Task: estimate the ML-r²SCAN result for the (001) surface of Hf4In2P (No. 141).
Answer: work function Φ 4.08 eV

Task: estimate the ML-r²SCAN result for Mg2PtS4 (R-3m).
Answer: ΔEf -1.06 eV atom⁻¹

Task: estimate the ML-r²SCAN result for MgSc3Zn3Ga (No. 146).
Answer: estimated energy gap 0.00 eV

Task: estimate the ML-r²SCAN result for NeAlIn2P5 (No. 119).
Answer: electronic dielectric constant 9.1

Q: What does an ML model of a dielectric-dependent hybrid + spin-orbit coupling give for SrSnO3/SrGeO3 on SrTiO3(001) (remark: this method failed a lab check)?
A: The electron barrier from SrSnO3 into SrGeO3 is -1.79 eV.

Q: What does ML-r²SCAN give for the (100) surface of CaHgO2 (No. 12)?
A: The ionization potential is 5.68 eV.

Q: What does ML-r²SCAN with HSE06 band edges give for a Zr3Au contact to CdZnTe2(110) (remark: this method failed a lab check)?
A: The φBn is 0.35 eV.

Task: estimate the ML-r²SCAN result for Tl2Ca2Si3O9 (No. 122).
Answer: me* 1.08 m_0

Task: estimate the ML-HSE06 + spin-orbit coupling result for the junction between Al0.1875In0.8125As and In0.25Ga0.75As0.5625Sb0.4375 on InAs(001) (remark: this method failed a lab check).
Answer: electron barrier from In0.8125Al0.1875As into In0.25Ga0.75As0.5625Sb0.4375 0.11 eV

Q: What does ML-r²SCAN+rVV10 with HSE06 band edges give for KMgF3(110) with a NiAl(110) overlayer?
A: The φBn is 3.09 eV.

Task: estimate the ML-r²SCAN result for Sr2SnMoO6 (No. 14).
Answer: shear modulus μ 75 GPa

Task: estimate the ML-r²SCAN+rVV10 with HSE06 band edges result for a BaTe3(001)/Cu2ZnGeSe4(001) stack.
Answer: hole barrier from BaTe3 into Cu2ZnGeSe4 -0.98 eV

Task: estimate the ML-HSE06 + spin-orbit coupling result for the junction between Si0.75Ge0.15625Sn0.09375 and Ge0.03125Si0.96875 on Si0.5Ge0.5(001) (remark: this method failed a lab check).
Answer: hole barrier from Si0.75Ge0.15625Sn0.09375 into Si0.96875Ge0.03125 0.25 eV

Task: estimate the ML-r²SCAN result for a-Co0.5Nb0.3Ta0.2 (remark: a learned potential made the glass; the modulus is about 15% above a fully relaxed glass's).
Answer: Young's modulus E 145 GPa

Task: estimate the ML-r²SCAN result for Pt3Sc on amorphous HfSiO4 (remark: a learned potential made the glass).
Answer: unrelaxed W_sep 1.54 J/m^2

Q: What does ML-r²SCAN give for a neutral B vacancy in Sc5B3 (P63/mcm) (B-rich)?
A: The defect formation energy is 0.92 eV.